Estimated by a model fitted to DFT

Formula, Symmetry, Case, Functional, Remark, Result
rutile (titanium(IV) oxide), -, Al–In defect pair (AlTi–InTi), estimated HSE, shallow levels aren't counted, (0/+) donor level above the valence band 0.37 eV
C, Fd-3m, Si on C's site next to interstitial Cr, ML-HSE, shallow levels aren't counted, (+/2+) double donor level above the valence band 1.78 eV
zinc-blende indium monophosphide, F-43m, In–Ni defect pair (In_{i}–Ni_{i}), surrogate HSE, -, "binding energy of the complex ((In_{i}–Ni_{i})••• formed from In_{i}••• + Ni_{i}×, positive if bound) 0.19 eV"
hexagonal gallium mononitride, -, Y–vacancy defect pair (YGa–VGa), surrogate HSE, -, "binding energy of the complex ((Y_{Ga}–V_{Ga})′′ formed from Y_{Ga}× + V_{Ga}′′, positive if bound) 0.55 eV"